the Ga₀.₆₈₇₅In₀.₃₁₂₅As–In₀.₄₃₇₅Ga₀.₅₆₂₅As₀.₈₁₂₅P₀.₁₈₇₅ heterointerface, (001) orientation, at the in-plane lattice constant of InP was studied in ML-HSE06 + SOC (remark: this method failed a lab check), where its electron barrier from the first layer into the second equals 0.08 eV.

Within ML-r2SCAN, yttrium silicon aluminum oxide glass (Y₀.₄₅Si₀.₃₆Al₀.₁₉O₁.₆₈) (remark: a learned potential made the glass) is found to have a predicted gap with tail states of 4.56 eV.

Within ML-r2SCAN, the (120) surface of BeScAlTiO6 (space group Pna21) (from the bulk band edges) is found to have an ionization potential of 7.39 eV.

Within ML-HSE06 + SOC, the Mg₀.₅Zn₀.₅S–Zn₀.₈₇₅Cd₀.₁₂₅S₀.₆₂₅Te₀.₃₇₅ heterointerface, (110) orientation, at the in-plane lattice constant of In₀.₃₇₅Al₀.₆₂₅As₀.₃₇₅P₀.₆₂₅ (remark: this method failed a lab check) is found to have an electron barrier from the first layer into the second of -0.22 eV.

Within ML-r²SCAN+rVV10, Zr-doped TiO₂ glass (19 cation % Zr) (remark: a learned potential made the glass) is found to have a density of 4.27 g/cm³.

Within ML-r²SCAN+rVV10, Bi(0001) on a WC-terminated ζ-Fe2N-structured W₂C(110) substrate (remark: this method failed a lab check) is found to have a work of separation of 1.62 J/m².

A neutral oxygen vacancy (V_O) in γ-Mg₂GeO₄ (μ_O at the O-rich limit) was studied in ML-r²SCAN+U, where its formation energy equals 5.00 eV.

The (102) surface of TiIn2Au (space group P4/nmm) was studied in ML-r2SCAN, where its work function equals 4.22 eV.

1L-SnS₂ in contact with Ti(101̄0) was studied in ML-r²SCAN+rVV10 with HSE06 band edges (remark: this method failed a lab check), where its electron barrier equals 0.68 eV.

Within ML-r²SCAN+rVV10, the (001) ordered AlSe₀.₇₅S₀.₂₅ surface (space group P2/m) is found to have an ionization potential of 5.72 eV.

Within ML-r²SCAN+D3, As-Ga-Sb glass (21 at.% Ga and 14 at.% Sb, balance As) (remark: a learned potential made the glass) is found to have a formation energy of -0.22 eV/atom.

the Pd(100) [Fm3̄m]/AlN(101̄0) [P6₃mc] interface was studied in ML-r²SCAN+rVV10 (remark: this method failed a lab check), where its work of separation equals 2.62 J/m².